# Machine-learning estimates for materials that may not exist

[ML-r2SCAN+rVV10] Cs2KIrCl6 (Fm-3m, no. 225): bulk modulus K = 24.1 GPa
[an ML model of a learned potential] non-crystalline Te-As-Se-Sb (17 at.% As, 10 at.% Se and 9 at.% Sb, balance Te): mass density (ρ) = 5.60 g/cm³
[an ML model of a learned potential] non-crystalline silicon scandium oxide (Si0.88Sc0.12O1.94): mass density (ρ) = 2.29 g/cm³
[ML-r2SCAN with HSE06's shift] amorphous Al45Se45Te10 (remark: a learned potential made the glass; this method failed a lab check): predicted Tauc gap = 2.24 eV
[an ML model of a learned potential] amorphous Sb55Ta32Al13 oxide: mass density (ρ) = 5.10 g/cm³
[ML-hybrid DFT (HSE06)] BaMgF6(01-12) slab (R-3m, no. 166), from the bulk band edges: IP = 9.95 eV
[ML-r2SCAN with HSE06 band edges] C7H10N2O2 (P-1, no. 2), point defect H_i, at the chemical potential limit most favorable to the defect (remark: further charges may be stable): E_form (EF at midgap) = 1.39 eV
[ML-DFT (r2SCAN)] La2GeMoO8 (I-4, no. 82): εs = 17.0
[ML-HSE06+SOC] GaAs1−xSbx (x = 0.5625)–In0.375Al0.5625Ga0.0625As0.75P0.25 heterointerface (substrate: AlP0.5Sb0.5(110)) (remark: this method failed a lab check): valence band offset of GaAs0.4375Sb0.5625 with respect to In0.375Al0.5625Ga0.0625As0.75P0.25 = 0.91 eV
[ML-DFT (r2SCAN)] Y3SiNi6Pd (P4/mmm), (110) surface: work function φ = 3.42 eV
[ML-DFT (r2SCAN)] Mg3CrN4(10-11) slab (R-3, no. 148): IP = 4.10 eV
[ML-DFT (r2SCAN)] GdNi6B3Sb3Pd6 (R-3m, no. 166): enthalpy of formation = -0.34 eV atom⁻¹